# Output of a DFT surrogate for possibly hypothetical materials (not simulated directly)

crystal	space group	method	resistivity times mean free path along worst axis [×10⁻¹⁶ Ω m²]
YMg10Si2	Immm	ML-r2SCAN meta-GGA	26
SrHfPt	P4/nmm, no. 129	ML-r2SCAN meta-GGA	51
Mg₃Hf₅B₈	P3̄m1, no. 164	ML-r2SCAN meta-GGA	56
SrCaGa₃	Cmcm, no. 63	ML-r2SCAN meta-GGA	50
Mg₂SnSbN	P4/mmm, no. 123	ML-r2SCAN meta-GGA	32
Ca2Pd3Sn	R-3m	ML-r2SCAN meta-GGA	28
Y3ErGa16Ni15Pd5	Pm	ML-r2SCAN meta-GGA	34
Ba₃Sb₃As₆Ir₄Pd₈	P3̄m1, no. 164	ML-r2SCAN meta-GGA	83
Sc2AsTe	R-3m	ML-r2SCAN+rVV10	43
V4FePt	P-1	ML-r2SCAN meta-GGA	19
La₄Zn₃Ir₂	P3̄, no. 147	ML-r2SCAN meta-GGA	28
Ba₃In₂Bi₃	Cmcm, no. 63	ML-r2SCAN+rVV10	155
Ti₄CoGa₃	P4/mmm, no. 123	ML-r2SCAN meta-GGA	36
Sc₂Sn	P4/nmm, no. 129	ML-r2SCAN meta-GGA	50
Ta10CoSb5	I422	ML-r2SCAN meta-GGA	37
Hf₂TaAl	P4/mmm, no. 123	ML-r2SCAN meta-GGA	21
Mg₈Sc₁₆In₄Pd₃Rh	C2/m, no. 12	ML-r2SCAN meta-GGA	42
Cu₃AgAl₂	P4̄2m, no. 111	ML-r2SCAN meta-GGA	13
Y2Ru2Ga	Immm	ML-r2SCAN meta-GGA	21
MgNi₅Pd₆	Cmmm, no. 65	ML-r2SCAN meta-GGA	11
La₂ScZr₃N₆	C2/m, no. 12	ML-r2SCAN meta-GGA	16
LaP₂PtAu₅	Cm, no. 8	ML-r2SCAN+rVV10	44
Cu₂Ge₂Zn₅	C2/m, no. 12	ML-r2SCAN meta-GGA	21
MoCr₂Pt₈	C2/m, no. 12	ML-r2SCAN meta-GGA	24
Ba₂TiPd₄As₃	P4̄m2, no. 115	ML-r2SCAN meta-GGA	76
Ca₆Gd₃Cd₂Ag₆Pd₄	P31m, no. 157	ML-r2SCAN meta-GGA	30
Y6ScAl7Au5	C2221	ML-r2SCAN meta-GGA	53
Pt₈Al₂Si	C2/m, no. 12	ML-r2SCAN meta-GGA	21
HfZr3Co2	P4/mmm	ML-r2SCAN meta-GGA	25
Zr₂Pt₃	Immm, no. 71	ML-r2SCAN meta-GGA	22
Sr₇MnAl₂	C2/m, no. 12	ML-r2SCAN meta-GGA	95
La3InGa2	Pmc21	ML-r2SCAN meta-GGA	51